These calculated values have been blurred a little, so none is exact.

Turning to diffusion of interstitial helium in hexagonal boron nitride (neutral), the approximate HSE06 hybrid DFT migration barrier within the (0 0 1) plane amounts to about 0.32 eV.
Approximate r2SCAN meta-GGA predicts the migration energy along [0 0 1] for diffusion of interstitial antimony in zircon-type ZrSiO4 (+3 charge state) to be 1.9 eV.
The approximate r2SCAN meta-GGA functional places the energy barrier for three-dimensional migration for diffusion of interstitial vanadium in ordered zinc-blende SiGe (+2 charge state, unpaired electrons: 3) at 1.22 eV.
In this work, the energy barrier for three-dimensional migration for boron-vacancy-assisted migration of boron-site zirconium in zinc-blende boron arsenide (-2 charge state) at the approximate HSE06 hybrid DFT level is 2.9 eV.
With exchange and correlation described by approximate HSE06 hybrid DFT, the energy barrier for three-dimensional migration for oxygen-vacancy-assisted migration of oxygen-site sulfur in bixbyite yttria (+2 charge state) is about 2.99 eV.
The migration barrier within the (0 0 1) plane obtained with approximate r2SCAN meta-GGA for diffusion of interstitial tungsten in rhombohedral yttrium oxyfluoride (+2 charge state) (remark: In r2SCAN the search met a form with two or more host atoms on other elements' sites, 3.1 eV under the path's top) is 4.4 eV.
We consider diffusion of interstitial tungsten in anatase titania (+4 charge state), for which the approximate r2SCAN meta-GGA energy barrier for three-dimensional migration is about 1.77 eV.
The predicted migration energy along [0 0 1] for Ag migration by the interstitial mechanism in HfSiO4 (I41/amd, zircon-type, charge 0, unpaired electrons: 1), using approximate r2SCAN meta-GGA, is about 0.1 eV.
The value we adopt for the approximate HSE06 hybrid DFT energy barrier for three-dimensional migration of zinc-vacancy-assisted migration of zinc-site sodium in zinc telluride (-3 charge state) (remark: The guest and the vacancy have formal charges of one sign, so they may repel, and be kept together only by the definition; In r2SCAN a form with the empty site further from the guest, or the host further rearranged, lies up to 0.2 eV below the lowest compact form) is about 0.87 eV.
The table lists the approximate HSE06 hybrid DFT migration barrier within the (0 0 1) plane for diffusion of interstitial tantalum in gallium(III) nitride (+3 charge state) (remark: In r2SCAN a form with the displaced host atom further from the guest, or the host further rearranged, lies up to 0.2 eV below the lowest compact form) as about 1.4 eV.
